Every entry in this file is a machine-learned estimate of what the listed functional would return, not a calculated or measured result. Some random noise has been added.

System: the Sc_i defect and H at an interstitial site side by side in CeO2; functional: ML-HSE06; pair binding strength (energy by which the neutral pair lies below its separate neutral constituents): 1.3 eV.
With ML-r2SCAN, the relaxed work of separation (cost per unit area of detaching the film, with the impurity on the more favourable face) for the La(111)/W-ended WC(0001) (tungsten carbide structure) boundary decorated with 11.4 atoms of Zr per square nanometre (remark: not checked against measurements) is about 2.3 J/m2.
For reference, the ML-r2SCAN interfacial work of separation (both surfaces relaxed, impurity retained by the one that binds it more strongly) for the Sb(0001)-on-ruthenium diboride-type RuB2(110) interface carrying 5.3 atoms of B per square nanometre (remark: not checked against measurements) is 0.57 J/m².
The entry for substitutional Se in the interfacial region of Hf5Si3/Si(111) (remark: an idealized interface) records the ML-r2SCAN segregation energy (best interface site versus semiconductor bulk, negative values favour pile-up) as about -1.9 eV.
Method: ML-HSE06; property: pair binding energy; structure: a pair of adjacent defects in CaF2 comprising one Te atom in place of a host F atom and Ni on the Ca sublattice (remark: all defects neutral); value: 7.1 eV.
Going by ML-r2SCAN, the relaxed separation work (lower of the values for leaving the impurity on the film or on the substrate) for TiN(001) on CrB-type VB(101) with 10.4 N atoms per square nanometre where the two meet (remark: not checked against measurements) should be about 1.1 J/m².
What does ML-r2SCAN give for the solute segregation energy (energy with the dopant at its preferred interface site less that with it in the semiconductor) of an interface between Nb and SiGe(001) containing the Na interstitial (remark: an idealized interface)? -1.00 eV.
Property: film-substrate work of separation (including relaxation, with the impurity remaining on the surface where it is more stable); system: Au(111) bonded to Sr-ended cubic perovskite-type SrVO3(001) with 3.4 Zr atoms per square nanometre in between (remark: this method has passed no lab check, and failed one on pairs that react); ML-r2SCAN+rVV10 value: 1.4 J/m2.
Evaluating the bulk-to-interface transfer energy (dopant energy at the best interface site minus that in the semiconductor) for an extra Ta atom between lattice sites at the junction of La and SiGe(110) (remark: an idealized interface) with ML-r2SCAN gives -2.3 eV.
Here the defect binding energy (pair and separate parts all uncharged, positive means bound) for a pair of adjacent defects in zinc-blende GaP comprising the N interstitial and the O-on-P substitution is given by ML-HSE06 as about 2.26 eV.
Property: interface segregation energy; system: an extra Mo atom between lattice sites located at the Si(110)/Nb3Ga2 (relaxed from COD 1523839) boundary (remark: an idealized interface); ML-r2SCAN value: -3.09 eV.
Checked the ML-HSE06 binding energy (cost of moving the two defects far apart, all species neutral) for Ag at a site normally held by Y as a nearest neighbour of a single vanadium interstitial in bixbyite Y2O3 and got 7.10 eV.
The entry for the Mg-on-Zr substitution and substitutional Cd on the Zr site on neighbouring sites in monoclinic ZrO2 (remark: all defects neutral) records the ML-HSE06 defect-pair binding energy as -0.7 eV.
Note that the ML-r2SCAN interfacial dopant segregation energy for the Ni3Si/SiGe(001) interface with a substitutional Al atom (remark: an idealized interface) is -0.9 eV.
Going by ML-r2SCAN, the segregation energy for the ReSi/SiGe(001) heterointerface hosting one Ni atom in an interstitial position (remark: an idealized interface) should be about -1.46 eV.
Question: For an interface between NbN and Si(001) containing Be at a site normally held by Si (remark: an idealized interface), what is the energy of segregation (dopant at the optimal interface site minus dopant in the semiconductor) in ML-r2SCAN? Answer: about -1.30 eV.
Estimated best-site segregation energy for one Te atom in place of a host Si atom at the Si(001) face beneath a layer of TaC (rock salt) (remark: an idealized interface) (ML-r2SCAN): about -1.8 eV.
The entry for Ag(001) deposited over 11.5 atoms of N per square nanometre on Ta2B(101) (CuAl2 structure) (remark: not checked against measurements) records the ML-r2SCAN relaxed separation energy per unit area as 0.9 J/m².
